Crystal  Space group  Method  Remark  Highest optical phonon frequency at Γ [cm^-1]
Pb3MgS4  I-43m  ML-r2SCAN+rVV10  without LO-TO splitting  246
Ti2NiP  P2_1/m  ML-r²SCAN  without LO-TO splitting  394
CsKLiH3  P2_1/m  ML-r²SCAN  without LO-TO splitting  1151
Al2Zn2Ge2Sb5As  C2  ML-r²SCAN  without LO-TO splitting  322